Surrogate-model predictions

1. zinc-blende gallium monoarsenide, indium atom occupying a gallium lattice site paired with a chlorine atom occupying an arsenic lattice site: ML-predicted HSE06 hybrid DFT binding energy E_b (energy cost of separating the pair) for neutral pair from neutral constituents 0.42 eV
2. β-Ga2O3 [C2/m], Fe on Ga's site next to K on Ga's site: ML-HSE06 hybrid DFT binding energy E_b (energy cost of separating the pair) for Fermi energy at the conduction band edge -0.27 eV
3. w-aluminium nitride, silicon atom occupying an aluminum lattice site paired with a lutetium atom occupying an aluminum lattice site: surrogate HSE06 hybrid DFT binding energy E_b (energy cost of separating the pair) for Fermi energy at the valence band edge 0.06 eV
4. zinc-blende SiGe [F-43m], Au on Ge's site next to P on Ge's site, an ordered alloy: estimated HSE06 hybrid DFT binding energy E_b (energy cost of separating the pair) for neutral pair from neutral constituents 1.22 eV
5. 4H-carborundum [No. 186], lithium interstitial paired with a native carbon interstitial: ML-estimated HSE06 hybrid DFT binding energy E_b (energy cost of separating the pair) for Fermi energy at mid-gap 1.03 eV
6. monoclinic hafnium(IV) oxide, zirconium atom occupying a hafnium lattice site paired with a niobium atom occupying a hafnium lattice site: ML-HSE06 hybrid DFT binding energy E_b (energy cost of separating the pair) for Nb_Hf⁰ + Zr_Hf⁰ → (Nb_Hf-Zr_Hf)⁰ 0 eV
7. m-zirconium(IV) oxide, oxygen vacancy paired with a zinc atom occupying a zirconium lattice site: ML-predicted HSE06 hybrid DFT binding energy E_b (energy cost of separating the pair) for Fermi energy at the conduction band edge 0.65 eV
8. diamond cubic elemental silicon [No. 227], nitrogen interstitial paired with a boron substitutional: estimated HSE06 hybrid DFT binding energy E_b (energy cost of separating the pair) for B_Si⁻¹ + N_i⁺¹ → (B_Si-N_i)⁰ 1.24 eV